amorphous Si59K23B18 oxide | ML-r²SCAN+rVV10 (remark: a learned potential made the glass) | Young's modulus E 37 GPa
amorphous Ta30S31Te39 | ML-r²SCAN with HSE06's shift (remark: a learned potential made the glass; this method failed a lab check) | predicted Tauc-plot optical bandgap 1.5 eV
PdGe2Si21O48 [C2, no. 5], (Si_Pd + Pd_Si) defect complex, charge: 0 | ML-r²SCAN | formation energy of a close antisite pair 2.5 eV
ScMoSi2 [P4/mbm] | ML-r²SCAN | formation energy from the elements -0.6 eV per atom
Li2Mg2(SO4)3 [Pbcn, no. 60], S(Li) defect | ML-r²SCAN with HSE06 band edges (remark: further charges may be stable) | trap level Et − Ev (0/+) 3.9 eV
Y3Pd2Mo [P21/m], (10-1) surface | ML-RPBE | S adsorption energy (RPBE) -3.1 eV
La2HfAu3Al4 [I4/m, no. 87] | ML-r²SCAN | plasma energy 3.1 eV
PbGeO3/YGaO3 on LSAT(001) | an ML model of a dielectric-dependent hybrid with spin–orbit coupling (remark: this method failed a lab check) | valence band lineup (PbGeO3 measured from YGaO3) 1.1 eV